Estimates, from a fitted model

Columns: ML-estimated band gap E_g [electron volts]; ML-estimated atomic volume Ω [Å³]; ML-estimated shear modulus [GPa]
Ag3.74Ba6Sn3.26S16: 2.23 25.8 22.0
Ca2MgSi2S7: 3.88 22.1 22.7
Ge4Te0.96S0.04Se3: 0.77 24.7 17.6
Mg0.2Mn0.8O: 3.74 10.63 70
Cu5Ge0.06Si1.94S7: 1.80 17.64 32.7
K0.015Na0.485GeS4Pb1.75: 2.06 24.7 16.0
Ge0.4Si0.6O2: 7.09 12.73 38.5
Cu2HgSn0.6Ge0.4Te4: 0.41 28.6 19.1
LaPbO2Br: 3.50 20.9 24.2
Yb2Pt4O11: 1.91 11.72 62
Zn0.986Te0.755Ti0.0207Bi0.2383: 1.12 28.4 22.1
AgV3Hf2O12: 2.54 14.69 34.8
BaNdCu0.95Na0.05S3 (space group Pnma): 2.20 24.0 30.3
AlHo3Te6: 1.20 31.8 20.5
Nd2Ge2O7: 4.87 13.26 56
CuNdTe2: 0.88 26.3 27.6